According to ML-r²SCAN, Nb1 Ni1 O4 in C2/c has a formation energy of -2.0 eV/atom.
According to ML-HSE06 + spin-orbit coupling, the interface of GaAs0.1875P0.8125 with Al0.3125Ga0.6875As0.8125P0.1875 grown on AlAs0.6875P0.3125(001) (remark: this method failed a lab check) has a hole barrier from the first layer into the second of 0.0 eV.
At the ML-GGA-PBEsol level, LaMn4Ga8 in I4/mmm shows a shear modulus of 69 GPa.
At the ML-r²SCAN level, CoHf3 in P4/nmm shows a bulk modulus of 122 GPa.
According to ML-r2SCAN with HSE06 band edges, a ZrGa2 contact to ZnO (0001) (remark: this method failed a lab check) has an electron barrier of -1.0 eV.
According to ML-r²SCAN, the (021) surface of TiRh in Cmmm has a surface energy of 2.0 J/m2.
According to ML-r²SCAN, S8 Th1 W6 in R-3 (temperature: 300 K) has an isotopically pure lattice thermal conductivity of 4 W/(m K).
According to ML-r²SCAN, Ag2 Pt2 Sr1 in I4/mmm has a bulk modulus of 99 GPa.
At the ML-r2SCAN+rVV10 level, Cl1 Ho1 O3 Ti1 in C2/m shows a formation energy of -3.5 eV/atom.
At the ML-r2SCAN+rVV10 level, Sr4SbAsO in Cmcm (at 300 K) shows an isotopically pure lattice thermal conductivity of 1.9 W/(m K).
At the ML-r2SCAN+rVV10 with HSE06 band edges level, the Tl (10-10)/BiOBr monolayer junction (remark: this method failed a lab check) shows an electron barrier of -0.5 eV.
According to ML-GGA-PBEsol, ordered Ni2Sn0.5Ge0.5 in Cmcm has a formation energy of -0.2 eV/atom.